Surrogate-model predictions (not first-principles results):

Formula; Symmetry; Case; Theory; Remark; Result
ScZr₂Au intermetallic; #99; -; ML-DFT-r2SCAN; -; predicted VBM–CBM gap 0.0 eV
scandium carbodiimide; #167; substitutional fluorine impurity at the nitrogen site (FN); ML-DFT-HSE06; further charges may be stable; transition level ε(0/−) measured from the VBM 3.8 eV
ML ZrNCl on a Pd(100) electrode; -; -; ML-r2SCAN+rVV10 with HSE06 band edges; this method failed a lab check; electron injection barrier 0.2 eV
gallium iron phosphide (Ga₇FeP₈); #216; -; ML-DFT-r2SCAN; -; r2SCAN high-frequency relative permittivity 11
BaSn2(OH)6; R-3; (10-10) surface; ML-DFT-r2SCAN; -; ionization energy 5.0 eV
amorphous As43Si7Te50; -; -; ML-DFT-HSE06; a learned potential made the glass; predicted band gap (tail states excluded) 1.4 eV
Th₃InBi₃ intermetallic; #2; -; ML-DFT (LDA); -; compression modulus 82 GPa
B₅Co₁₈P₁₆Ti₆₁ metallic glass; -; -; ML-DFT-r2SCAN; "a learned potential made the glass; the modulus is about 15% above a fully relaxed glass's"; Young's modulus of elasticity 141 GPa
barium tin arsenide (BaSnAs); #99; -; ML-DFT-r2SCAN; -; formation energy from the elements -0.9 eV atom⁻¹
Al3Sc(111) on Al2O3(0001) (corundum structure); -; -; ML-r2SCAN+rVV10 with HSE06 band edges; -; electron injection barrier 4.6 eV
Ta₃Pd₂AuBSe₂; #10; -; ML-DFT-r2SCAN; -; formation energy from the elements -0.5 eV atom⁻¹
Hf₂Sc₁₂Zn₄Sb₃Ru₁₅(01-13); #156; -; ML-DFT-r2SCAN; -; surface energy σ 2.0 J/m2
TiH2 on ZnSe(001); -; -; ML-r2SCAN with HSE06 band edges; this method failed a lab check; electron injection barrier 0.8 eV
strontium calcium lead sulfide (Sr₂CaPbS₄); #10; -; ML-r2SCAN+rVV10; without LO-TO splitting; maximum zone-center phonon frequency (no LO-TO splitting) 263 cm^-1
actinium lanthanum sulfide (AcLa₃S₆); #11; -; ML-HSE06 with spin-orbit coupling where it matters, averaged at 300 K, over all directions; -; average effective mass of holes with the HSE06 hybrid functional 1.0 m0
ML GeS on an AuAl₂(111) electrode; -; -; ML-r2SCAN+rVV10 with HSE06 band edges; this method failed a lab check; electron injection barrier 1.0 eV
NbB₂ contact to CdS(0001); -; -; ML-DFT-r2SCAN; -; specific interface energy γi 0.3 J/m2
zirconium ruthenium oxide (ZrRuO₄); #14; Zr and Ru on each other's sites, charge: 0; ML-DFT-r2SCAN; -; antisite pair formation energy (nearby sites) 0.3 eV
CdSnSbP; Cc; In on Cd's site; ML-r2SCAN+rVV10 with HSE06 band edges; further charges may be stable; transition level ε(+/0) measured from the VBM 0.6 eV
nickel manganese oxide (NiMnO₃); #148; -; ML-r2SCAN+U; -; predicted VBM–CBM gap 2.2 eV
scandium pyrosilicate; #11; oxygen vacancy (VO), in the growth that favours it most; ML-r2SCAN with HSE06 band edges; further charges may be stable; formation energy ΔEf with the Fermi level at the center of the bandgap 0.8 eV
SeLa₇C₄N₄(01-12); #160; -; ML-DFT (LDA); -; surface energy σ 0.9 J/m2
Na₆Si₃Hg₂S₁₁; #15; -; ML-r2SCAN+rVV10; -; compression modulus 30 GPa
CoScAlO4; R3m; -; ML-r2SCAN+U; -; compression modulus 189 GPa